Learned estimates of DFT results for materials that may not exist.

| formula | symmetry | case | method | remark | result |
|---|---|---|---|---|---|
| Hf2ON2 | P1 | N and O on each other's sites, charge: 0 | ML-DFT-r2SCAN | - | energy to exchange two nearby atoms -0.11 eV |
| TiB/AlN(000-1) | - | - | ML-DFT-r2SCAN | - | interface energy 2.21 J/m² |
| Cs2SiTe2Se | C2/m | N(Se) | ML-r2SCAN+rVV10 with HSE06 band edges | further charges may be stable | transition level above valence band (0/-1) 1.08 eV |
| ReO3-type scandium(III) fluoride | - | Al(Sc) | ML-DFT-HSE06 | further charges may be stable | transition level above valence band (+1/0) 1.53 eV |
| Co7Cu8IrO18 | R-3m | O vacancy hopping, path: the easiest | ML-r2SCAN+U on a learned potential's paths | - | migration barrier 2.31 eV |
| Ta12AlIn5O33 | P-3m1 | - | ML-r2SCAN+rVV10 | - | shear modulus 40.8 GPa |
| Cs2Ca2Lu4Mn7TeO22 | P-3m1 | - | ML-r2SCAN+U | - | bulk modulus 82 GPa |
| AlB2S4 | Cc | - | ML-DFT-r2SCAN | - | formation energy -0.65 eV/atom |